Al0.75Ga0.25As0.8125P0.1875/In0.1875Ga0.8125As0.1875P0.8125 on In0.375Ga0.625As(001) by ML-HSE06 + SOC -> predicted E_g(Al₀.₇₅Ga₀.₂₅As₀.₈₁₂₅P₀.₁₈₇₅) 1.64 eV
Cl₆NiPd (R3̄), (011̄2) facet by ML-r²SCAN+U -> predicted surface band gap 1.20 eV
Au₁₆Hf₉Nb₆Pd₅ (P6̄2m) by ML-r2SCAN -> R(450 nm) 49.5 %
Br₆Ca₄O (P6₃mc) by ML-r2SCAN -> refractive index anisotropy (Δn) 0.010